an ML model of a dielectric-dependent hybrid + SOC predicts that Ba0.5Pb0.5TiO3/AgNbO3 on KTaO3(001) (remark: this method failed a lab check) has a conduction band offset Ec(AgNbO3) − Ec(Ba0.5Pb0.5TiO3) of -0.40 eV. an ML model of a dielectric-dependent hybrid + SOC gives the YLuO3/BaTi0.25Ge0.75O3 interface on NdGaO3(001) (remark: this method failed a lab check) a conduction band offset Ec(BaTi0.25Ge0.75O3) − Ec(YLuO3) of -3.39 eV. an ML model of a dielectric-dependent hybrid + SOC gives the β-Al0.75In0.25GaO3/β-(Al0.625Ga0.375)2O3 interface on β-Al0.75Ga1.25O3(−201) (remark: this method failed a lab check) a conduction band offset Ec(β-Al1.25Ga0.75O3) − Ec(β-Al0.75In0.25GaO3) of 0.57 eV. an ML model of a dielectric-dependent hybrid + SOC predicts that the PbZrO3/Ba0.5Pb0.5ZrO3 interface on GdScO3(001) (remark: this method failed a lab check) has a conduction band offset Ec(Ba0.5Pb0.5ZrO3) − Ec(PbZrO3) of 0.43 eV. an ML model of a dielectric-dependent hybrid + SOC gives NaTaO3/YSc0.5In0.5O3 on BiAlO3(001) (remark: this method failed a lab check) a conduction band offset Ec(YSc0.5In0.5O3) − Ec(NaTaO3) of 2.47 eV. an ML model of a dielectric-dependent hybrid + SOC gives the PbZr0.5Ti0.5O3/NaTa0.25Sb0.75O3 interface on PrLuO3(001) (remark: this method failed a lab check) a conduction band offset Ec(NaTa0.25Sb0.75O3) − Ec(PbZr0.5Ti0.5O3) of -1.18 eV. an ML model of a dielectric-dependent hybrid + SOC predicts that the PbSnO3/Ba0.5Sr0.5Hf0.25Ti0.75O3 interface on PrScO3(001) (remark: this method failed a lab check) has a conduction band offset Ec(Ba0.5Sr0.5Hf0.25Ti0.75O3) − Ec(PbSnO3) of -0.05 eV. an ML model of a dielectric-dependent hybrid + SOC gives the β-AlGaO3/β-AlIn0.5Ga0.5O3 interface on β-Al0.25Ga1.75O3(001) (remark: this method failed a lab check) a conduction band offset Ec(β-AlIn0.5Ga0.5O3) − Ec(β-AlGaO3) of -0.81 eV. an ML model of a dielectric-dependent hybrid + SOC predicts that the β-AlIn0.5Ga0.5O3/β-Al0.25In0.5Ga1.25O3 interface on β-Al0.5Ga1.5O3(010) (remark: this method failed a lab check) has a conduction band offset Ec(β-Al0.25In0.5Ga1.25O3) − Ec(β-AlIn0.5Ga0.5O3) of -0.34 eV. an ML model of a dielectric-dependent hybrid + SOC gives the K0.5Ag0.5NbO3/LaAl0.5Lu0.5O3 interface on KTa0.25Nb0.75O3(001) (remark: this method failed a lab check) a conduction band offset Ec(LaAl0.5Lu0.5O3) − Ec(K0.5Ag0.5NbO3) of 3.69 eV. an ML model of a dielectric-dependent hybrid + SOC predicts that KTa0.5Nb0.5O3/BaSnO3 on SrTiO3(001) (remark: this method failed a lab check) has a conduction band offset Ec(BaSnO3) − Ec(KTa0.5Nb0.5O3) of 0.10 eV. an ML model of a dielectric-dependent hybrid + SOC predicts that the SrHfO3/NaSbO3 interface on Sr0.5Pb0.5TiO3(001) (remark: this method failed a lab check) has a conduction band offset Ec(NaSbO3) − Ec(SrHfO3) of -3.60 eV.